# Neural-network predictions for real and hypothetical materials

Calculations on Zn7BeSe8 [F-43m] with ML-r2SCAN and r2SCAN+rVV10 yield a static dielectric constant κ of 9.3.